Machine-learned estimates follow: all values approximate what the named method would give, and none is a calculation or measurement. Some random noise has been added.

The ML-estimated HSE06 prediction for the binding energy of the complex (energy cost of separating the pair) for neutral pair from neutral constituents of a defect pair of an indium atom occupying an aluminum lattice site and a hydrogen interstitial (In_Al–H_i) in 2H-aluminum nitride is 1.0 eV.
In the ML-estimated HSE06 description of a S_O-Te_O pair in rutile O2Ti, the binding energy of the complex (positive = bound) for neutral defects is 0.9 eV.
Checked the ML-estimated HSE06 binding energy Eb (positive means attraction) for neutral pair from neutral constituents for the (Pt_Cu–Vac_O) defect complex in cuprite (copper(I) oxide) and got 1.4 eV.
Result for a germanium–hafnium defect pair (Ge_Zn–Hf_Zn) in cubic ZnSe, ML-estimated HSE06 level, pair binding energy (neutral pair from neutral constituents, energy released on pairing): 1.1 eV.
For fluorine on the oxygen site adjacent to arsenic on the titanium site in anatase TiO2, the ML-estimated HSE06 association energy for neutral pair from neutral constituents (energy cost of separating the pair) is 0.93 eV.
For one zinc atom adsorbed on the sheet and the fluorine-on-Se substitution in adjacent positions in the monolayer tungsten diselenide lattice, the pair stabilization energy (energy saved by combining two neutral defects into a neutral complex) expected from ML-estimated HSE06 is 2.60 eV.
The ML-estimated HSE06 result for the E_bind (neutral defects, energy released on pairing) of the vacancy-zinc pair (Va(Be)–Zn(Be)) in bromellite (BeO) is 1.5 eV.
As for the Li_Si-Co_N complex in N2OSi2 (Cmc2_1), the binding energy (positive if they attract) (between neutral defects) with ML-estimated HSE06 comes out at 5.1 eV.
For reference, the ML-estimated HSE06 binding energy (positive if they attract) (between neutral defects) for a substitutional Sr atom next to a Zr interstitial (Sr_C–Zr_i) in carbon (Fd-3m) is about 7.7 eV.
Question: For B on Ge's site next to interstitial Na in rutile GeO2 (P42/mnm), what is the binding energy E_b for neutral defects (positive = bound) in ML-estimated HSE06? Answer: about 4.8 eV.
If you need the binding energy E_b for neutral pair from neutral constituents (> 0 is attractive) for the P-Be pair (P_Ti–Be_Sr) in tetragonal STO, ML-estimated HSE06 gives 1.2 eV.
For the association energy for neutral defects (energy cost of separating the pair) of Nb on Sn's site next to interstitial Co in alpha-SnO (P4/nmm), ML-estimated HSE06 yields about 1.3 eV.
Using ML-estimated HSE06, we find that the pair binding energy for neutral pair from neutral constituents (energy cost of separating the pair) for a pair made of a Li interstitial and a Mo interstitial (Li_{i}–Mo_{i}) in baddeleyite (zirconia) is 0.6 eV.
As for an In vacancy defect paired with S substituting for O in bixbyite indium(III) oxide, the complex binding energy (neutral defects, energy released on pairing) with ML-estimated HSE06 comes out at 3.58 eV.
For the pair dissociation energy (energy needed to split the neutral pair into isolated neutral defects) for monolayer molybdenum ditelluride in which the V_Mo defect has captured an extra silver atom on the monolayer, the ML-estimated HSE06 value is 2.4 eV.
For reference, the ML-estimated HSE06 binding energy (positive if they attract) (between neutral defects) for a platinum–molybdenum defect pair (Pt(Ce)–Mo(i)) in ceria (ceric oxide) (Fm-3m) is about 3.1 eV.
